- YRhAgAu (space group Pmmm), (001) surface: ML-r2SCAN E_vac − EF 4.14 eV
- PdTeSe (space group P-3m1), (0001) surface: ML-r2SCAN+D4 E_vac − EF 5.00 eV